Surrogate-model predictions

Q: What does ML-estimated HSE06 give for Hf on Ga's site next to Hf on Ga's site in β-Ga2O3 (space group C2/m)?
A: The binding energy (positive if they attract) (Fermi level at mid-gap) is -0.32 eV.

Q: What does estimated HSE06 give for the lutetium-lutetium pair (LuHf–LuHf) in ferroelectric orthorhombic HfO2?
A: The binding energy (positive if they attract) (Lu_Hf(0) + Lu_Hf(+1) → Lu_Hf–Lu_Hf(+1)) is 0.75 eV.